Sc2SbAs (space group No. 216) by ML-r²SCAN+rVV10 -> average linear thermal expansion coefficient at 300 K 7 ppm/K